Machine-learning estimates, not calculations

| Compound | Functional | Remark | Work of separation [J m-2] |
|---|---|---|---|
| α-cristobalite-type SiO2 (111) covered by Ni (001) | ML-estimated r2SCAN+rVV10 | this method failed a lab check: a work of adhesion's change between two substrates | 1.09 |
| Pm-3n V3Si(111) on Pmc21 InGaN2(110) [wurtzite (10-10)] | ML-estimated r2SCAN+rVV10 | this method failed a lab check: work of separation | 3.49 |
| Ba3P2O8 (0001)/MgO2H2 (0001) | ML-estimated r2SCAN+rVV10 | - | 0.73 |
| Na (110)/K3Bi (0001) | ML-estimated r2SCAN+rVV10 | this method failed a lab check: work of separation | 0.28 |
| KF (100)/AlNbO4 (001) | ML-estimated r2SCAN+rVV10 | - | 0.55 |
| LaCu2 (10-11)/K (110) | ML-estimated r2SCAN+rVV10 | - | 0.69 |
| Im-3m Nb(100) on P-62m CaP(10-10) | ML-estimated r2SCAN+rVV10 | this method failed a lab check: work of separation | 2.39 |
| WTe2 (001)/In (101) | ML-estimated r2SCAN+rVV10 | - | 0.44 |
| Cu (110)/Ba3In2O6 (001) | ML-estimated r2SCAN+rVV10 | this method failed a lab check: work of separation | 1.19 |
| Fm-3m Ag(100) on P63/mmc AuSn(10-11) | ML-estimated r2SCAN+rVV10 | - | 1.71 |
| PtTe (0001)/Zr5Al3C (10-11) | ML-estimated r2SCAN+rVV10 | - | 1.84 |
| InGaAs2 (001) [zincblende (100)]/tetragonal BaTiO3 (100) | ML-estimated r2SCAN+rVV10 | - | 1.27 |
| C2/m Ni3Sn4(100) on Pnma IrSi(101) | ML-estimated r2SCAN+rVV10 | - | 2.88 |
| Rh(111) on Al2SiO5(101) (andalusite structure) | ML-estimated r2SCAN+rVV10 | this method failed a lab check: a work of adhesion's change between two substrates | 1 |
| Fdd2 Y3Ge5(001) on P4/nmm AgLaOS(102) | ML-estimated r2SCAN+rVV10 | this method failed a lab check: work of separation | 1.28 |
| ScPO4 (100) covered by Ni (111) | ML-estimated r2SCAN+rVV10 | this method failed a lab check: a work of adhesion's change between two substrates | 0.85 |
| Cr3C (001)/Zn (0001) | ML-estimated r2SCAN+rVV10 | - | 3.58 |
| TiNiSn (100)/Cu3TaTe4 (100) | ML-estimated r2SCAN+rVV10 | - | 1.84 |
| RuAl(110) on WB(110) (α-MoB structure) | ML-estimated r2SCAN+rVV10 | this method has passed no lab check, and failed one on pairs that react | 4.05 |
| Fm-3m ScS(100) on F-43m HfPdSn(110) | ML-estimated r2SCAN+rVV10 | this method failed a lab check: work of separation | 1.56 |
| AlTi4N3 (0001)/Y2C (0001) | ML-estimated r2SCAN+rVV10 | - | 2.92 |
| Ni3N (0001)/WP2 (111) | ML-estimated r2SCAN+rVV10 | - | 3.65 |
| PtIn2 (111)/Bi2GeTe4 (0001) | ML-estimated r2SCAN+rVV10 | this method failed a lab check: work of separation | 0.59 |
| NbAu2 (11-20)/Li (110) | ML-estimated r2SCAN+rVV10 | - | 2.6 |
| RbO (001)/NdAlO3 (10-14) | ML-estimated r2SCAN+rVV10 | - | 0.28 |
| Ta4AlC3 (0001)/Pt (100) | ML-estimated r2SCAN+rVV10 | - | 6.58 |
| VSi-ended V3Si (001) covered by Ni (001) | ML-estimated r2SCAN+rVV10 | this method has passed no lab check, and failed one on pairs that react | 4.91 |
| ZrTe2 (0001)/BaAgP (0001) | ML-estimated r2SCAN+rVV10 | this method failed a lab check: work of separation | 0.68 |
| TiSe2 (0001)/BaAl2O4 (10-10) | ML-estimated r2SCAN+rVV10 | this method failed a lab check: work of separation | 0.43 |
| Co2MnGe (100)/V3Si (100) | ML-estimated r2SCAN+rVV10 | - | 5.03 |
| P-3m1 Ba5Ta4O15(0001) on R-3m B6P(0001) | ML-estimated r2SCAN+rVV10 | - | 0.37 |
| ZrRu (110)/hexagonal La (0001) | ML-estimated r2SCAN+rVV10 | - | 2.82 |